Machine-learning estimates, not calculations

We ran ML-predicted r2SCAN+rVV10 on fcc Pt(111) on top of hexagonal Nb$_{5}$N$_{6}$(0001) and found that its ideal work of separation is 3.3 J/m2.
When hexagonal Tc(10$\bar{1}$0) on top of cubic CoGa(110) is calculated with ML-predicted r2SCAN+rVV10, the ideal work of separation is 4 J/m2.
We ran ML-predicted r2SCAN+rVV10 on Im-3m Nb(100) on Fm-3m Au(100) and found that its ideal work of separation is 4 J/m2.
We ran ML-predicted r2SCAN+rVV10 on cubic CdS(110) on top of cubic Na$_{2}$S(111) and found that its ideal work of separation is 0.4 J/m2.
We ran ML-predicted r2SCAN+rVV10 on trigonal Co$_{2}$AlSi$_{2}$(11$\bar{2}$0) on top of hexagonal LaZn$_{5}$(11$\bar{2}$1) and found that its ideal work of separation is 2.6 J/m2.
When Pm-3m Fe4N(111) on I4/mmm Sr2TiO4(001) is calculated with ML-predicted r2SCAN+rVV10 (remark: this method failed a lab check: work of separation), the ideal work of separation is 1.4 J/m2.
We ran ML-predicted r2SCAN+rVV10 on MoSi2-type TaNi$_{2}$(112) on top of antifluorite Rh$_{2}$P(100) and found that its ideal work of separation is 5.3 J/m2.
When cubic LaTe(100) on top of antiperovskite K$_{3}$OI(100) is calculated with ML-predicted r2SCAN+rVV10 (remark: this method failed a lab check: work of separation), the ideal work of separation is 1.4 J/m2.
We ran ML-predicted r2SCAN+rVV10 on hexagonal NiAs(10$\bar{1}$0) on top of orthorhombic V$_{2}$C(010) and found that its ideal work of separation is 2.9 J/m2.
We ran ML-predicted r2SCAN+rVV10 on hexagonal Ho(0001) on top of tetragonal HfO$_{2}$(001) (remark: this method failed a lab check: work of separation) and found that its ideal work of separation is 2.2 J/m2.
When Os(0001) on B-ended YB2(0001) (aluminium diboride structure) is calculated with ML-predicted r2SCAN+rVV10 (remark: this method has passed no lab check, and failed one on pairs that react), the ideal work of separation is 5.9 J/m2.
We ran ML-predicted r2SCAN+rVV10 on α-Pt$_{2}$Si(100) on top of orthorhombic CoB(210) and found that its ideal work of separation is 3.2 J/m2.
When cubic SrS(100) on top of β-ThCl$_{4}$(001) is calculated with ML-predicted r2SCAN+rVV10, the ideal work of separation is 0.5 J/m2.
When hexagonal Nb$_{4}$AlC$_{3}$(0001) on top of cubic GaN(111)B is calculated with ML-predicted r2SCAN+rVV10 (remark: this method failed a lab check: work of separation), the ideal work of separation is 4.5 J/m2.
When CsCl-type YbIn(111) on top of CaCu5-type ThIr$_{5}$(11$\bar{2}$1) is calculated with ML-predicted r2SCAN+rVV10, the ideal work of separation is 3.4 J/m2.
When cubic RbGeI$_{3}$(110) on top of cubic AgBr(100) is calculated with ML-predicted r2SCAN+rVV10, the ideal work of separation is 0.3 J/m2.
We ran ML-predicted r2SCAN+rVV10 on Au(001) on CaWO$_{4}$(112) (remark: this method failed a lab check: a work of adhesion's change between two substrates) and found that its ideal work of separation is 0.6 J/m2.
When Ce(001) on VC(110) (rock salt structure) is calculated with ML-predicted r2SCAN+rVV10 (remark: this method has passed no lab check, and failed one on pairs that react), the ideal work of separation is 4.5 J/m2.
We ran ML-predicted r2SCAN+rVV10 on P42/mnm TiO2(100) on P63/mmc LiO(10-12) and found that its ideal work of separation is 1.8 J/m2.
We ran ML-predicted r2SCAN+rVV10 on tetragonal V$_{8}$N(100) on top of pyrite-type PdAs$_{2}$(100) and found that its ideal work of separation is 3.7 J/m2.
When P-4m2 AlInP2(112) [zincblende (110)] on Fm-3m Mg2Si(110) is calculated with ML-predicted r2SCAN+rVV10, the ideal work of separation is 1.1 J/m2.
We ran ML-predicted r2SCAN+rVV10 on orthorhombic YGe$_{3}$(010) on top of tetragonal Ca$_{2}$ZnN$_{2}$(001) (remark: this method failed a lab check: work of separation) and found that its ideal work of separation is 1.3 J/m2.
We ran ML-predicted r2SCAN+rVV10 on Pm-3m NbIr3(110) on Fm-3m CoSi2(110) and found that its ideal work of separation is 5.3 J/m2.
When cubic Ti$_{2}$C(111) on top of orthorhombic TiGe$_{2}$(010) is calculated with ML-predicted r2SCAN+rVV10, the ideal work of separation is 4.1 J/m2.
We ran ML-predicted r2SCAN+rVV10 on Pt$_{3}$Sn(111) on Co-terminated CoSi(111) (remark: this method has passed no lab check, and failed one on pairs that react) and found that its ideal work of separation is 3.1 J/m2.
We ran ML-predicted r2SCAN+rVV10 on cubic PbSe(100) on top of cubic YNiBi(100) and found that its ideal work of separation is 1.5 J/m2.
We ran ML-predicted r2SCAN+rVV10 on R-3m PdCoO2(0001) on Pnma LaBO3(100) (remark: this method failed a lab check: work of separation) and found that its ideal work of separation is 1.8 J/m2.
We ran ML-predicted r2SCAN+rVV10 on α-Ta(100) on top of TaN(10$\bar{1}$0) [P$\bar{6}$2m] and found that its ideal work of separation is 4.5 J/m2.
We ran ML-predicted r2SCAN+rVV10 on CrB-type NiB(010) on top of cubic ScAs(100) and found that its ideal work of separation is 1.6 J/m2.
When tetragonal Sr$_{3}$Ti$_{2}$O$_{7}$(001) on top of cubic AlSb(100) is calculated with ML-predicted r2SCAN+rVV10, the ideal work of separation is 1.1 J/m2.
When cubic ScAl$_{3}$(110) on top of orthorhombic SrHfO$_{3}$(001) is calculated with ML-predicted r2SCAN+rVV10 (remark: this method failed a lab check: work of separation), the ideal work of separation is 2.1 J/m2.
When P63/mmc Ti2AlC(0001) on Pnma ZrGe(001) is calculated with ML-predicted r2SCAN+rVV10, the ideal work of separation is 3.6 J/m2.